Machine-learning estimates, not calculations

Compound	Space group	System	Theory	Migration barrier [eV]
HfO2	P21/c	I migration by the interstitial mechanism, monoclinic, charge -1	ML-r²SCAN	1.71